CdIn4P4O in R3m, temperature: 300
functional: ML-r²SCAN+rVV10
isotropic average of the lattice thermal conductivity tensor at 300 K without isotopic disorder (phonon Boltzmann equation, r2SCAN meta-GGA): 12.8 W/(m K)